Values estimated by a neural network for materials that may not exist (not calculations).

Calculations on a trigonal La2O3(01-11)/orthorhombic SrGd2O4(100) heterostructure, lattice match 2 with ML-r2SCAN+rVV10 with HSE06 band edges (remark: 4f levels left out) yield a band offset CBM(La2O3) − CBM(SrGd2O4) of -0.12 eV.
With ML-r2SCAN+rVV10 with HSE06 band edges, we obtain for P2/c ScTaO4(110) on Fd-3m Si(111), fit 3 a band offset CBM(ScTaO4) − CBM(Si) of 0.56 eV.
With ML-r2SCAN+rVV10 with HSE06 band edges, we obtain for Fddd BaAu2P4(001) on P-3m1 HfS2(0001) a band offset CBM(BaAu2P4) − CBM(HfS2) of 0.11 eV.
With ML-r2SCAN+rVV10 with HSE06 band edges, we obtain for P63/mmc WS2(0001) on P-3m1 CaCd2Sb2(0001) a band offset CBM(WS2) − CBM(CaCd2Sb2) of -0.35 eV.
With ML-r2SCAN+rVV10 with HSE06 band edges, we obtain for a rock-salt NaI(100)/orthorhombic SrBi2Ta2O9(100) heterostructure a band offset CBM(NaI) − CBM(SrBi2Ta2O9) of 2.16 eV.
Calculations on a cubic Na2S(110)/tetragonal CuInS2(101) heterostructure with ML-r2SCAN+rVV10 with HSE06 band edges yield a band offset CBM(Na2S) − CBM(CuInS2) of 1.08 eV.
With ML-r2SCAN+rVV10 with HSE06 band edges, we obtain for a cubic ZnSe(110)/tetragonal BaO2(110) heterostructure a band offset CBM(ZnSe) − CBM(BaO2) of -1.64 eV.
With ML-r2SCAN+rVV10 with HSE06 band edges, we obtain for Pnma CuSbS2(001) on P-4m2 AlInP2(001) [zincblende (100)] a band offset CBM(CuSbS2) − CBM(AlInP2) of -0.88 eV.
With ML-r2SCAN+rVV10 with HSE06 band edges, we obtain for a hexagonal WS2(0001)/hexagonal BeO(10-10) heterostructure a band offset CBM(WS2) − CBM(BeO) of -4.97 eV.
With ML-r2SCAN+rVV10 with HSE06 band edges, we obtain for Pnma NaMgF3(001) on P-3m1 CaMg2As2(0001) a band offset CBM(NaMgF3) − CBM(CaMg2As2) of 1.09 eV.
Calculations on P213 RuGe(100) on I-42d SiO2(001) with ML-r2SCAN+rVV10 with HSE06 band edges yield a band offset CBM(RuGe) − CBM(SiO2) of -3.32 eV.
Calculations on P42/nmc ZrO2(001) on Ama2 Sr2SnS4(100) with ML-r2SCAN+rVV10 with HSE06 band edges yield a band offset CBM(ZrO2) − CBM(Sr2SnS4) of 0.18 eV.
Calculations on a fluorite CaF2(111)/tetragonal CuInS2(101) heterostructure with ML-r2SCAN+rVV10 with HSE06 band edges yield a band offset CBM(CaF2) − CBM(CuInS2) of 3.73 eV.
With ML-r2SCAN+rVV10 with HSE06 band edges, we obtain for a rhombohedral LaSb5O12(10-14)/cubic ZrO2(110) heterostructure a band offset CBM(LaSb5O12) − CBM(ZrO2) of -0.61 eV.
With ML-r2SCAN+rVV10 with HSE06 band edges, we obtain for P-421m BaTe3(001) on F-43m BeTe(110) a band offset CBM(BaTe3) − CBM(BeTe) of -1.72 eV.
With ML-r2SCAN+rVV10 with HSE06 band edges, we obtain for Immm RbO(011) on F-43m GaSb(110), fit 2 a band offset CBM(RbO) − CBM(GaSb) of 2.47 eV.
With ML-r2SCAN+rVV10 with HSE06 band edges, we obtain for a cubic BP(110)/cubic FeSi(100) heterostructure a band offset CBM(BP) − CBM(FeSi) of 0.54 eV.
With ML-r2SCAN+rVV10 with HSE06 band edges, we obtain for a hexagonal CuScO2(11-20)/cubic Si(100) heterostructure a band offset CBM(CuScO2) − CBM(Si) of 1.02 eV.
Calculations on a tetragonal GeO2(110)/monoclinic PbTi3O7(001) heterostructure, lattice match 2 with ML-r2SCAN+rVV10 with HSE06 band edges yield a band offset CBM(GeO2) − CBM(PbTi3O7) of -0.85 eV.
With ML-r2SCAN+rVV10 with HSE06 band edges, we obtain for R-3m SrNiF6(11-20) on P42/mnm SnO2(110) a band offset CBM(SrNiF6) − CBM(SnO2) of -0.94 eV.
With ML-r2SCAN+rVV10 with HSE06 band edges, we obtain for a hexagonal GaN(10-10)/orthorhombic BaSi2O5(100) heterostructure a band offset CBM(GaN) − CBM(BaSi2O5) of -1.28 eV.
With ML-r2SCAN+rVV10 with HSE06 band edges, we obtain for a cubic K2O(110)/cubic Li2Te(110) heterostructure a band offset CBM(K2O) − CBM(Li2Te) of -0.12 eV.
With ML-r2SCAN+rVV10 with HSE06 band edges, we obtain for F-43m ZnS(110) on Fd-3m Ge(100) a band offset CBM(ZnS) − CBM(Ge) of 0.62 eV.
With ML-r2SCAN+rVV10 with HSE06 band edges, we obtain for I41/amd ScPO4(110) on Fm-3m Cs2TeCl6(110) a band offset CBM(ScPO4) − CBM(Cs2TeCl6) of 2.11 eV.